ML-hybrid DFT (HSE06) predicts that rhombohedral K4Y3ScSe8 (R-3m) has an estimated band gap of 2.6 eV.
ML-hybrid DFT (HSE06) predicts that trigonal Sr2NiF6 (P-3m1) has an estimated band gap of 6.6 eV.